K4Cu2Mo2WO18 (space group I-4m2) (at 300 K) was studied in ML-r²SCAN, where its isotopically pure lattice thermal conductivity equals 0.72 W m-1 K-1.